Machine-learning estimates, not calculations

At the surrogate r²SCAN+rVV10 level, cubic TiRu(110) with a bcc Na(100) overlayer shows a work of separation of 1.33 J/m².

According to surrogate r²SCAN+rVV10, rhombohedral Ti2O3(11-20) with a hexagonal Hf(10-11) overlayer has a work of separation of 3.01 J/m².

At the surrogate r²SCAN+rVV10 level, cubic LaSe(100) with a hexagonal LaCu2(10-11) overlayer shows a work of separation of 1.15 J/m².

According to surrogate r²SCAN+rVV10, cubic CoGa(110) with an orthorhombic PtSi(101) overlayer has a work of separation of 2.77 J/m².